# Output of a DFT surrogate for materials that may not exist

monoclinic ZrSe3(001)/trigonal Ta2C(10-10) stack; ML-r2SCAN+rVV10 (remark: this method failed a lab check); work of separation: 2.88 J/m²
I4/mmm TiH2(112) on F-43m InAs(110); ML-r2SCAN+rVV10 (remark: this method failed a lab check); work of separation: 1.27 J/m²
rhombohedral Al2O3(01-12)/trigonal Te(10-10) stack, lattice match 2; ML-r2SCAN+rVV10 (remark: this method failed a lab check); work of separation: 0.39 J/m²
fergusonite GdNbO4(010)/hexagonal WSe2(0001) stack; ML-r2SCAN+rVV10 (remark: this method failed a lab check); work of separation: 0.36 J/m²